P63/mmc Ti(0001) on Fd-3m SrPd2(111); ML-r2SCAN+rVV10; shortest distance across 2.53 Å
Cs4Pu2Co3Cl16 (R-3m); ML-r2SCAN+U+rVV10; Curie Weiss temperature -13 K
CaNiP₂O₇ (P1̄), 300 K; ML-r2SCAN+U; lattice thermal conductivity (c) 2.32 W/(m K)
Ba₂Li₅Hg₂BiSe₇ (C2/m); ML-DFT (r2SCAN); mean sound speed 2.09 km/s